Estimated by a model fitted to DFT

We ran estimated r2SCAN+rVV10 on a film of HfO2(110) (Fm-3m) on LiZnN(110) (F-43m) and found that its work of separation is 3.1 J/m².